Rough figures, taken from calculations and perturbed at random

* monoclinic HfO2 in P21/c, S on O's site next to S on O's site: approximate HSE06 (remark: S_O–S_O(+6) may not be converged; the host may rearrange around S_O–S_O(+6); a level of S_O–S_O may be missing) transition level above valence band (+6/+4) 0.93 eV